Estimates, from a fitted model

# ML-estimated volume per atom [Å^3]; ML-estimated formation enthalpy [eV per atom]
La1.7Nd0.3U2Se9 = 25, -1.62
S5Th3Tl = 24, -1.96
UH3C5S2O5 = 13.7, -0.95
CdO12ThW3 = 13.8, -2.47
I2Mn4O11Pu2 = 13.7, -2.10
NpPd2S2 = 18.7, -1.06
I2O16Rb4U5 = 19.9, -2.97
Ge2KO7U = 15.8, -2.47
Pt3Th = 18.4, -1.05
CaPo = 35, -1.58
Dy0.95U0.05Hg2 = 23, -0.50
Cu2Pu5 = 23, -0.14
CuTa6O2N4H5U [P21/c] = 10.7, -1.09
AsCoTh = 19.7, -1.00
Ni5Th3 = 18.6, -0.43
UP4H8Br4O2 = 18.0, -0.78